Estimates from a network trained on simulations for materials that may not exist

Formula & Space group & Method & Bulk modulus [GPa] \\
\hline
Ba4Ce4O11(O2) & Pm & ML-r2SCAN & 108 \\
La3IrTe2 & Pnma & ML-r2SCAN & 53 \\
Zr3Sc2Nb4B30W6 & P6/mmm & ML-r2SCAN & 284 \\
In$_{4}$Au$_{2}$Ca$_{3}$ & #12 & ML-r2SCAN & 52 \\
BaSbTe3 & P21/c & ML-r2SCAN+rVV10 & 25.3 \\
WCuBa$_{2}$O$_{6}$ & #5 & ML-r2SCAN+U & 114 \\
WIn$_{2}$O$_{6}$ & #150 & ML-r2SCAN+rVV10 & 175 \\
PtCa$_{4}$Ba$_{13}$Se$_{9}$S$_{8}$ & #2 & ML-r2SCAN & 43.0 \\
Mn2AsF & I212121 & ML-r2SCAN & 52 \\
Pt$_{6}$Pd$_{3}$Fe$_{4}$V$_{18}$Mn & #155 & ML-r2SCAN & 184 \\
ordered Cs$_{0.5}$Li$_{1.5}$U$_{2}$MoO$_{10}$ & #2 & ML-r2SCAN & 37.1 \\
Co$_{7}$SrF$_{16}$ & #1 & ML-r2SCAN+U & 82 \\
Al$_{2}$CaP$_{2}$O$_{7}$ & #8 & ML-r2SCAN & 66 \\
In9Sn2Bi3S22 & R3c & ML-r2SCAN & 53 \\
La$_{10}$ZnTe$_{8}$Pd & #10 & ML-r2SCAN+rVV10 & 57 \\
RuAlO3 & R-3c & ML-r2SCAN & 265 \\
La8IrAl2 & C2/m & ML-r2SCAN & 38.7 \\
Hg2In4Pb3 & P-3m1 & ML-r2SCAN & 39.4 \\
La4In2O & I4/mmm & ML-r2SCAN & 54 \\
MoCuCaS$_{2}$O$_{11}$ & #8 & ML-r2SCAN+U & 54 \\
Ga32O47Se & C2 & ML-PBEsol & 183 \\
MoIn$_{4}$VAl$_{2}$ & #160 & ML-r2SCAN & 85 \\
Sr8Mn2PtN8 & C2/m & ML-r2SCAN & 69 \\
Mo2C & Pmmn & ML-r2SCAN & 308 \\